Machine-learning estimates, not calculations

Cmmm Ta5B6(010) on R-3m RbHoO2(10-14) / ML-estimated r2SCAN+rVV10 (remark: this method failed a lab check: work of separation) / W_sep: 1.14 J/m2
Ti-terminated Ti3AlC2(0001)–Rh(001) interface / ML-estimated r2SCAN+rVV10 (remark: this method has passed no lab check, and failed one on pairs that react) / W_sep: 6.29 J/m2
cubic NbN(100) deposited on Ni3Sn4(001) / ML-estimated r2SCAN+rVV10 / W_sep: 1.69 J/m2
Pnma IrGe(001) on P63/mmc Lu(10-11) / ML-estimated r2SCAN+rVV10 / W_sep: 4.22 J/m2
PtSb(10-10) deposited on ZrSi2(021) / ML-estimated r2SCAN+rVV10 / W_sep: 1.78 J/m2
R-3m CdCl2(0001) on P-1 Bi4O7(010) / ML-estimated r2SCAN+rVV10 / W_sep: 0.23 J/m2
Ba(110) on ZrC(110) (rock salt structure) / ML-estimated r2SCAN+rVV10 (remark: this method has passed no lab check, and failed one on pairs that react) / W_sep: 2.04 J/m2
Hf3Al3C5(0001) deposited on Ta2GaC(0001) / ML-estimated r2SCAN+rVV10 / W_sep: 3.9 J/m2
Mo2B(211) deposited on Ni3S2(10-11) / ML-estimated r2SCAN+rVV10 / W_sep: 3.04 J/m2
Y5Ge3(0001) deposited on YSi(010) / ML-estimated r2SCAN+rVV10 / W_sep: 1.85 J/m2
YCo5(10-10) deposited on Pt2Si3(0001) / ML-estimated r2SCAN+rVV10 / W_sep: 4.13 J/m2
cubic CdSe(110) deposited on NaI(110) / ML-estimated r2SCAN+rVV10 / W_sep: 0.52 J/m2
I4/mmm Ca4As2O(101) on P63/mmc SrAgP(10-10) / ML-estimated r2SCAN+rVV10 / W_sep: 1.24 J/m2
Fm-3m ZrC(100) on P-62m SrP(10-10) / ML-estimated r2SCAN+rVV10 (remark: this method failed a lab check: work of separation) / W_sep: 1.24 J/m2
CaTi2O4(021) deposited on Cu(100) / ML-estimated r2SCAN+rVV10 / W_sep: 2.57 J/m2
TmIn3(110) deposited on Pd20Te7(11-20) / ML-estimated r2SCAN+rVV10 / W_sep: 2.59 J/m2
YB-terminated YB2(11−21)–Ag(111) interface / ML-estimated r2SCAN+rVV10 (remark: this method has passed no lab check, and failed one on pairs that react) / W_sep: 1.83 J/m2
TiSi2(010) (Fddd) deposited on Zr(10-11) / ML-estimated r2SCAN+rVV10 / W_sep: 3.66 J/m2
Zr(0001) deposited on Ru7B3(0001) / ML-estimated r2SCAN+rVV10 / W_sep: 5.35 J/m2
V3Sb(100) deposited on TiAl3(001) / ML-estimated r2SCAN+rVV10 / W_sep: 3.32 J/m2
Fe3C(010) deposited on BeSiN2(010) / ML-estimated r2SCAN+rVV10 (remark: this method failed a lab check: work of separation) / W_sep: 3.53 J/m2
ZnSnSb2(110) deposited on Mg2Si(110) / ML-estimated r2SCAN+rVV10 / W_sep: 1.49 J/m2
Ti5Te4(100) deposited on Au(111) / ML-estimated r2SCAN+rVV10 / W_sep: 0.88 J/m2
Ta2C(01-11) deposited on ZnGeAs2(101) / ML-estimated r2SCAN+rVV10 (remark: this method failed a lab check: work of separation) / W_sep: 1.94 J/m2